Neural-network predictions for real and hypothetical materials.

With ML-r²SCAN, we obtain for Ce$_3$Hf$_3$TiSiP [P4/mmm] an elastic modulus c$_{44}$ of 49.1 GPa. Calculations on Zn2Fe15Ni2Pd [P-4] with ML-r²SCAN yield an elastic modulus c$_{44}$ of 89.6 GPa. With ML-r2SCAN+rVV10, we obtain for BaPtTe [P6$_3$/mmc] an elastic modulus c$_{44}$ of 30.3 GPa. Calculations on Sr3Ca12Y4AlAg4 [I-4m2] with ML-r²SCAN yield an elastic modulus c$_{44}$ of 12.9 GPa. With ML-r²SCAN, we obtain for Sr$_2$Pt$_6$Zn [P$\bar{3}$m1] an elastic modulus c$_{44}$ of 41.1 GPa. With ML-r²SCAN, we obtain for LaYMg$_2$NiIr$_2$Pd [P4/mmm] an elastic modulus c$_{44}$ of 42.0 GPa. With ML-r2SCAN+rVV10 and r2SCAN, we obtain for LiZn$_3$InS$_5$ [C2] an elastic modulus c$_{44}$ of 28.0 GPa. With ML-r²SCAN, we obtain for Zr$_3$PbO [Cmcm] an elastic modulus c$_{44}$ of 43.2 GPa. With ML-r²SCAN, we obtain for Ba$_3$Mg$_3$I$_6$N$_2$ [Pmmn] an elastic modulus c$_{44}$ of 14.6 GPa. Calculations on Hf$_3$O$_3$N$_2$ [Cmcm] with ML-r²SCAN yield an elastic modulus c$_{44}$ of 70.6 GPa. With ML-r²SCAN, we obtain for La$_2$FeGdSi$_4$ [Amm2] an elastic modulus c$_{44}$ of 62.1 GPa. With ML-r²SCAN, we obtain for Ce$_2$IrInC [P4/mmm] an elastic modulus c$_{44}$ of 31.4 GPa. With ML-r²SCAN, we obtain for Ti$_5$Ni$_4$Cu [P4/mmm] an elastic modulus c$_{44}$ of 66.0 GPa. With ML-r²SCAN, we obtain for TaGa3Sb3O8 [C2] an elastic modulus c$_{44}$ of 26.9 GPa. With ML-r²SCAN, we obtain for Sc$_4$Mn$_2$N$_3$F$_3$ [P2$_1$] an elastic modulus c$_{44}$ of 68.0 GPa. Calculations on Nb$_{15}$Al$_{11}$Fe$_6$Si$_4$ [P1] with ML-r²SCAN yield an elastic modulus c$_{44}$ of 104.2 GPa.